amorphous Sb<sub>0.33</sub>Se<sub>0.28</sub>Te<sub>0.21</sub>Ge<sub>0.18</sub> | ML-r2SCAN (remark: a learned potential made the glass) | static dielectric constant 31